Estimated by a model fitted to DFT

ML-estimated HSE06 gives the 1NN complex of Hf occupying one O site with Ti on the Hf sublattice in ferroelectric orthorhombic HfO2 (remark: shallow levels aren't counted) a -2/-3 thermodynamic level (from VBM) of 5.45 eV.